ZrLiNaSe₃ (P2₁/m), (101)-oriented surface by ML-r2SCAN+rVV10 => valence band maximum below the vacuum level 4.9 eV
CoOF₆ (Cm), (010)-oriented surface by ML-r2SCAN+U+rVV10 => valence band maximum below the vacuum level 9.1 eV
Cr₃MnS₄ (Pmn2₁), (010)-oriented surface by ML-r²SCAN => valence band maximum below the vacuum level 5.1 eV
PuY₂Na₃S₆ (C2/m), (201)-oriented surface by ML-r²SCAN => valence band maximum below the vacuum level 3.8 eV